Neural-network predictions for known or invented materials (not simulated directly):

Calculations on a two-layer Mg₂Tl₂Te₅ slab with ML-r2SCAN+rVV10 (remark: this method failed a lab check) yield a work of adhesion of 0.29 J/m^2.

With ML-r2SCAN+rVV10, we obtain for a two-layer MnBi₂Se₄ slab (remark: this method failed a lab check) a work of adhesion of 0.30 J/m^2.

Calculations on a two-layer YOBr slab with ML-r2SCAN+rVV10 (remark: this method failed a lab check) yield a work of adhesion of 0.24 J/m^2.

Calculations on bilayer CrP2S6 with ML-r2SCAN+rVV10 (remark: this method failed a lab check) yield a work of adhesion of 0.25 J/m^2.

Calculations on a two-layer ClBr slab with ML-r2SCAN+rVV10 (remark: this method failed a lab check) yield a work of adhesion of 0.23 J/m^2.

With ML-r2SCAN+rVV10, we obtain for a two-layer MnAs₂S₄ slab (remark: this method failed a lab check) a work of adhesion of 0.30 J/m^2.

Calculations on a two-layer CrSbS₄ slab with ML-r2SCAN+rVV10 (remark: this method failed a lab check) yield a work of adhesion of 0.27 J/m^2.

Calculations on a two-layer FePtSe₄ slab with ML-r2SCAN+rVV10 (remark: this method failed a lab check) yield a work of adhesion of 0.41 J/m^2.

Calculations on a two-layer In₂Se₃ slab with ML-r2SCAN+rVV10 (remark: this method failed a lab check) yield a work of adhesion of 0.30 J/m^2.

With ML-r2SCAN+rVV10, we obtain for a two-layer Bi₂Se₂O slab (remark: this method failed a lab check) a work of adhesion of 0.32 J/m^2.

With ML-r2SCAN+rVV10, we obtain for a two-layer ThCl₃ slab (remark: this method failed a lab check) a work of adhesion of 0.24 J/m^2.

Calculations on a two-layer AlBr₃ slab with ML-r2SCAN+rVV10 (remark: this method failed a lab check) yield a work of adhesion of 0.17 J/m^2.

Calculations on a two-layer TcTe₂ slab with ML-r2SCAN+rVV10 (remark: this method failed a lab check) yield a work of adhesion of 0.33 J/m^2.

With ML-r2SCAN+rVV10, we obtain for a two-layer CdGeSe₃ slab (remark: this method failed a lab check) a work of adhesion of 0.26 J/m^2.

Calculations on a two-layer Ni(OH)₂ slab with ML-r2SCAN+rVV10 (remark: this method failed a lab check) yield a work of adhesion of 0.64 J/m^2.

Calculations on a two-layer TaAuTe₃ slab with ML-r2SCAN+rVV10 (remark: this method failed a lab check) yield a work of adhesion of 0.34 J/m^2.

With ML-r2SCAN+rVV10, we obtain for bilayer MnSe3 (remark: this method failed a lab check) a work of adhesion of 0.37 J/m^2.

With ML-r2SCAN+rVV10, we obtain for a two-layer ZnAl₂Se₄ slab (remark: this method failed a lab check) a work of adhesion of 0.32 J/m^2.

Calculations on a two-layer MnCoTe₄ slab with ML-r2SCAN+rVV10 (remark: this method failed a lab check) yield a work of adhesion of 0.51 J/m^2.

With ML-r2SCAN+rVV10, we obtain for a two-layer MoCu₂Te₄ slab (remark: this method failed a lab check) a work of adhesion of 0.34 J/m^2.

Calculations on a two-layer CMnTe slab with ML-r2SCAN+rVV10 (remark: this method failed a lab check) yield a work of adhesion of 0.35 J/m^2.

Calculations on bilayer PtTeSe with ML-r2SCAN+rVV10 (remark: this method failed a lab check) yield a work of adhesion of 0.39 J/m^2.

With ML-r2SCAN+rVV10, we obtain for a two-layer TaGa₄O₄F(H₂O)₂ slab (remark: this method failed a lab check) a work of adhesion of 0.50 J/m^2.

With ML-r2SCAN+rVV10, we obtain for bilayer Nb2NiS6 (remark: this method failed a lab check) a work of adhesion of 0.34 J/m^2.

Calculations on a two-layer TaNi₂Se₃ slab with ML-r2SCAN+rVV10 (remark: this method failed a lab check) yield a work of adhesion of 0.34 J/m^2.

Calculations on bilayer SbCl3 with ML-r2SCAN+rVV10 (remark: this method failed a lab check) yield a work of adhesion of 0.20 J/m^2.

Calculations on a two-layer Ta₂S slab with ML-r2SCAN+rVV10 (remark: this method failed a lab check) yield a work of adhesion of 0.62 J/m^2.

With ML-r2SCAN+rVV10, we obtain for a two-layer ZrTeS slab (remark: this method failed a lab check) a work of adhesion of 0.28 J/m^2.

With ML-r2SCAN+rVV10, we obtain for a two-layer ThS₃ slab (remark: this method failed a lab check) a work of adhesion of 0.28 J/m^2.

With ML-r2SCAN+rVV10, we obtain for a two-layer ZnBi₂Te₄ slab (remark: this method failed a lab check) a work of adhesion of 0.30 J/m^2.

Calculations on a two-layer NiS slab with ML-r2SCAN+rVV10 (remark: this method failed a lab check) yield a work of adhesion of 0.45 J/m^2.

Calculations on a two-layer MnCl₂ slab with ML-r2SCAN+rVV10 (remark: this method failed a lab check) yield a work of adhesion of 0.19 J/m^2.